V6NiGa [Pm-3], (110) surface; ML-DFT (r2SCAN); work function: 4.02 eV
Al1 In1 Sr1 [C2/m, No. 12]; ML-DFT (r2SCAN); estimated band gap: 0.00 eV
TiN(001) on CeO2(111) (fluorite structure); ML-r2SCAN+rVV10 with HSE06 band edges; electron barrier: 0.72 eV
ScB₂ on top of Si(110), with segregated Hf; ML-r2SCAN with HSE06 band edges (remark: this method failed a lab check); electron barrier: 0.44 eV
NaNi5Mn3 [Pmc21], (100) surface; ML-RPBE; adsorption energy of Cl by RPBE: -1.73 eV
CuTe on top of AlP(001); ML-DFT (r2SCAN); interface energy: 0.73 J/m²
GaSb/Al0.375Ga0.625As0.1875Sb0.8125 on InAs0.375P0.625(001); ML-HSE06+SOC (remark: this method failed a lab check); hole barrier from the first layer into the second: 0.32 eV
Co1 Cu1 Mn3 Ta1 [P2₁3, No. 198]; ML-r2SCAN, quasi-harmonic to first order; mean linear thermal expansion at 300 K by r2SCAN: 11.7 10⁻⁶/K